Calculated results with some random noise added

Q: What does approximate hybrid DFT (HSE06) give for As on Si's site next to P on Si's site in diamond cubic Si (Fd-3m)?
A: The E<sub>bind</sub> for Fermi level in the middle of the gap (isolated defects minus complex) is -0.32 eV.

Q: What does approximate hybrid DFT (HSE06) give for hafnium at the lanthanum position adjacent to silicon at the lanthanum position in hexagonal La<sub>2</sub>O<sub>3</sub> (remark: the host may rearrange around Hf_La–Si_La(+4))?
A: The (4+/2+) thermodynamic transition level above the valence band edge is 0.01 eV.

Task: estimate the approximate hybrid DFT (HSE06) result for Mg on B's site next to O on N's site in BN (F-43m).
Answer: E<sub>bind</sub> for neutral pair from neutral constituents (isolated defects minus complex) 7.07 eV

Q: What does approximate hybrid DFT (HSE06) give for nitrogen at the oxygen position adjacent to tin at the hafnium position in m-HfO<sub>2</sub> (remark: some electrons of N_O–Sn_Hf(-3) may be the host's own)?
A: The (1−/3−) thermodynamic transition level above the valence band edge is 4.66 eV.